Machine-learning estimates, not calculations

Within ML-predicted HSE06, the B_N-Sn_B pair in h-BN (space group P63/mmc) is found to have a defect-pair binding energy for B_N(-2) + Sn_B(-1) → B_N–Sn_B(-3) of 0.62 eV.
The N_O-S_O complex in wurtzite ZnO (space group P63mc) was studied in ML-HSE06 (remark: shallow levels aren't counted), where its 0/-1 level relative to the VBM equals 1.61 eV.
Within ML-estimated HSE06, the 1NN complex of the Mg-on-Si substitution with a single K interstitial in 4H-SiC (space group P63mc) (remark: shallow levels aren't counted) is found to have a E(0/-1) − E_VBM of 0.75 eV.
Al on Ge's site next to Cd on Ge's site in diamond-cubic Ge (space group Fd-3m) was studied in ML-estimated HSE06, where its binding energy of the neutral pair equals 0 eV.
In on Y's site next to a vacancy of Y in bixbyite Y2O3 was studied in ML-predicted HSE06 (remark: shallow levels aren't counted), where its 0/-3 ionization level above the VBM equals 1.89 eV.
Vacancy-mediated As diffusion in HfO2 (space group P21/c) (monoclinic, on Hf's site, paired with a vacancy of Hf, charge -3) was studied in ML-predicted r2SCAN, where its energy barrier for diffusion (excluding formation) equals 3.54 eV.
The P-on-Si substitution as a nearest neighbour of the Zr-on-Si substitution in beta-Si3N4 was studied in ML-predicted HSE06, where its neutral complex dissociation energy equals 1.32 eV.
Within ML-predicted HSE06, a complex of substitutional hafnium on the scandium sublattice and tungsten substituting for scandium in bixbyite Sc2O3 (remark: shallow levels aren't counted) is found to have a location of ε(0/-1) above the valence band edge of 5.09 eV.
Within ML-predicted HSE06, the As_N-Te_N complex in wurtzite GaN (remark: shallow levels aren't counted) is found to have a (+2/+1) level measured from the valence band maximum of 0.54 eV.
A complex of Ba on the Hf site and Cd at a Hf site in HfZrO4 (space group Pc) (an ordered alloy) was studied in ML-predicted HSE06 (remark: shallow levels aren't counted), where its depth of the -1/-2 level below the CBM equals 4.39 eV.
A nearest-neighbor pair of a vacant N site and substitutional Ta on the Si sublattice in Si2N2O (space group Cmc21) was studied in ML-HSE06 (remark: shallow levels aren't counted), where its thermodynamic charge transition level (+1/0) from the valence band equals 1.96 eV.
Within surrogate HSE06, the Si_Al-Sn_Al complex in α-Al2O3 is found to have a binding energy (positive if they attract) (Fermi level at mid-gap) of -0.4 eV.